Machine-learning estimates for real and hypothetical materials.

According to ML-r2SCAN+rVV10 with HSE06 band edges, a film of Ir(111) on ScPO<sub>4</sub>(100) has an n-type Schottky barrier of 2.65 eV.

At the ML-r2SCAN+rVV10 with HSE06 band edges level, a film of Cu<sub>3</sub>Au(111) on rutile-structured GeO<sub>2</sub>(101) shows an n-type Schottky barrier of 0.64 eV.

According to ML-r2SCAN+rVV10 with HSE06 band edges, a film of Pb(111) on corundum-structured In<sub>2</sub>O<sub>3</sub>(11−20) has an n-type Schottky barrier of -0.61 eV.

At the ML-r2SCAN+rVV10 with HSE06 band edges level, Cd(0001) on LaOCl(001) (matlockite structure) shows an n-type Schottky barrier of 1.41 eV.

At the ML-r2SCAN+rVV10 with HSE06 band edges level, a film of Sn(100) on Y<sub>2</sub>O<sub>3</sub>(110) shows an n-type Schottky barrier of 2.09 eV.

According to ML-r2SCAN+rVV10 with HSE06 band edges, a film of Bi(0001) on MgO(001) has an n-type Schottky barrier of 4.19 eV.

According to ML-r2SCAN+rVV10 with HSE06 band edges, Au(001) on BiOCl(001) (matlockite structure) has an n-type Schottky barrier of 0.23 eV.

According to ML-r2SCAN+rVV10 with HSE06 band edges, Pt3Sn(111) on HfO2(100) (polar orthorhombic hafnia structure) has an n-type Schottky barrier of 2.35 eV.

According to ML-r2SCAN+rVV10 with HSE06 band edges, a film of CuPd(110) on polar orthorhombic hafnia-structured HfO<sub>2</sub>(210) has an n-type Schottky barrier of 3.07 eV.

According to ML-r2SCAN+rVV10 with HSE06 band edges, a film of RuAl(110) on Na<sub>2</sub>O(111) has an n-type Schottky barrier of 2.46 eV.

According to ML-r2SCAN+rVV10 with HSE06 band edges, a film of Fe(110) on BaWO<sub>4</sub>(101) has an n-type Schottky barrier of 1.80 eV.

At the ML-r2SCAN+rVV10 with HSE06 band edges level, a film of Pt(111) on Si<sub>2</sub>N<sub>2</sub>O(010) shows an n-type Schottky barrier of 4.69 eV.

According to ML-r2SCAN+rVV10 with HSE06 band edges, Co(0001) on PbO(001) (litharge structure) has an n-type Schottky barrier of 0.64 eV.

At the ML-r2SCAN+rVV10 with HSE06 band edges level, La(111) on ZnAl2O4(001) (spinel structure) shows an n-type Schottky barrier of 1.37 eV.

According to ML-r2SCAN+rVV10 with HSE06 band edges, Pd(001) on BiOCl(001) (matlockite structure) has an n-type Schottky barrier of 0.13 eV.

According to ML-r2SCAN+rVV10 with HSE06 band edges, a film of Cr(110) on BiOCl(001) has an n-type Schottky barrier of -0.05 eV.